Approximate values: calculated results with some random noise added.

In approximate r2SCAN, the binding energy between a solute atom and a vacancy (positive if favourable) associated with vacancy-mediated vanadium diffusion on the Mo sublattice in bcc molybdenum is about -0.06 eV.
The entry for Cu migration by the vacancy mechanism in W (Im-3m, bcc, on W's site, paired with a vacancy of W) records the approximate r2SCAN binding energy between a solute atom and a vacancy (positive if favourable) as about 0.3 eV.
Next is Pt migration by the vacancy mechanism in Ir (Fm-3m, fcc, on Ir's site, paired with a vacancy of Ir), where approximate r2SCAN puts the binding energy between a solute atom and a vacancy (positive if favourable) at 0.1 eV.
In the approximate r2SCAN description of migration of the Au_W–V_W pair in bcc wolfram, the binding energy between a solute atom and a vacancy (positive if favourable) is about 0.9 eV.
The approximate r2SCAN functional places the binding energy between a solute atom and a vacancy (positive if favourable) for migration of the Ge_Ti–V_Ti pair in hcp titanium at 0.15 eV.
The predicted binding energy between a solute atom and a vacancy (positive if favourable) for migration of the Re_Mo–V_Mo pair in bcc molybdenum, using approximate r2SCAN, is 0.21 eV.
For the binding energy between a solute atom and a vacancy (positive if favourable) of migration of the Pt_Ni–V_Ni pair in fcc nickel, approximate r2SCAN yields 0.16 eV.
The approximate r2SCAN result for the binding energy between a solute atom and a vacancy (positive if favourable) of Mg migration by the vacancy mechanism in Ag (Fm-3m, fcc, on Ag's site, paired with a vacancy of Ag) is about -0.05 eV.
For a system consisting of migration of the Al_Au–V_Au pair in fcc gold, the approximate r2SCAN binding energy between a solute atom and a vacancy (positive if favourable) is 0.09 eV.
For Pt migration by the vacancy mechanism in Cu (Fm-3m, fcc, on Cu's site, paired with a vacancy of Cu), the approximate r2SCAN binding energy between a solute atom and a vacancy (positive if favourable) is 0.0 eV.
Our approximate r2SCAN estimate of the binding energy between a solute atom and a vacancy (positive if favourable) for migration of the Sn_Al–V_Al pair in fcc aluminium is 0.35 eV.
Based on approximate r2SCAN, the binding energy between a solute atom and a vacancy (positive if favourable) for migration of the Ru_Ti–V_Ti pair in hcp titanium is estimated at 0.3 eV.
Our approximate r2SCAN estimate of the binding energy between a solute atom and a vacancy (positive if favourable) for migration of the Ag_Nb–V_Nb pair in bcc columbium is about 0.21 eV.
The approximate r2SCAN number for the binding energy between a solute atom and a vacancy (positive if favourable) of migration of the Mg_Pt–V_Pt pair in fcc platinum is -0.10 eV.
[approximate r2SCAN] The binding energy between a solute atom and a vacancy (positive if favourable) for Ag migration by the vacancy mechanism in W (Im-3m, bcc, on W's site, paired with a vacancy of W) is 0.60 eV.
Question: For migration of the Mg_Rh–V_Rh pair in fcc elemental rhodium, what is the binding energy between a solute atom and a vacancy (positive if favourable) in approximate r2SCAN? Answer: about 0.0 eV.
